Machine-learning estimates, not calculations

When migration of the phosphorus interstitial in corundum Al2O3 (triply positive) is calculated with ML-estimated hybrid DFT (HSE06), the migration barrier is 2.75 eV.

When diffusion of nickel-site platinum via nickel vacancies in Ni is calculated with ML-estimated DFT (r2SCAN), the migration barrier is 1.42 eV.

We ran ML-hybrid DFT (HSE06) on diffusion of germanium-site copper via germanium vacancies in Ge (doubly positive) and found that its migration barrier is 0.95 eV.

When diffusion of gallium-site tantalum via gallium vacancies in GaP (net charge -4) is calculated with ML-estimated hybrid DFT (HSE06), the migration barrier is 2.29 eV.